Estimates, from a fitted model

# ML-estimated average volume per atom [Å³]
As6Co7NdO26Sr2 is 12.52
Ga3Pb5 [Pbam, No. 55] is 26.1
Gd2Cr2C3 is 13.65
La3PtFeO7 [P63, No. 173] is 13.83
Ga0.5Tm0.5C12O5 is 14.68
DySiMg is 21.6
AuSBr is 26.0
Mg(OC)2 is 10.83